# Predictions of a model fitted to DFT for possibly hypothetical materials

Q: What does ML-r2SCAN with spin–orbit coupling give for CoF<sub>3</sub> in P2<sub>1</sub>/c?
A: The conduction spin splitting is 0.0 meV.

Q: What does ML-r2SCAN+rVV10 give for BaYInSe<sub>4</sub> in P6<sub>3</sub>/m (evaluated at temperature T = 300 K)?
A: The lattice thermal conductivity (c) is 1.48 W/(m K).

Q: What does ML-r2SCAN+rVV10 give for I4/mmm PbF4(001) on Pmc21 AlGaP2(010) [wurtzite (10-10)]?
A: The interface dipole is 3.15 eV.

Task: estimate the ML-r2SCAN result for Mg<sub>12</sub>InCo<sub>4</sub>Sn in Immm.
Answer: least unscreened plasma energy over polarisations 2.38 eV

Q: What does ML-r2SCAN give for MnSi<sub>2</sub>Zn in I-4m2?
A: The spin polarisation of current is 15 %.

Task: estimate the ML-r2SCAN+U result for SrLa<sub>3</sub>Mn<sub>2</sub>O<sub>8</sub> in Amm2.
Answer: largest atomic moment 3.80 μB

Task: estimate the ML-r2SCAN+rVV10 shifted to the HSE06 gap result for RbTlGeOSe<sub>2</sub> in C2/m.
Answer: onset of direct absorption at 10 per μm 3.29 eV

Q: What does ML-r2SCAN with spin–orbit coupling give for K<sub>3</sub>AuSe<sub>13</sub> in P2/c?
A: The conduction spin splitting is 0.0 meV.

Q: What does ML-r2SCAN give for Ca3Pd in Pnma?
A: The mean phonon frequency is 119 cm-1.

Task: estimate the ML-r2SCAN result for Hf<sub>2</sub>Au<sub>5</sub>Bi<sub>3</sub> in P-4m2.
Answer: least unscreened plasma energy over polarisations 2.75 eV

Q: What does ML-r2SCAN give for Ti<sub>5</sub>Al<sub>4</sub>Ga<sub>2</sub>Sb<sub>5</sub> in I4/mmm?
A: The cohesive energy is 3.97 eV/atom.

Task: estimate the ML-r2SCAN+U result for FrSrBe<sub>3</sub>F<sub>9</sub> in C2/m.
Answer: density 3.97 g/cm³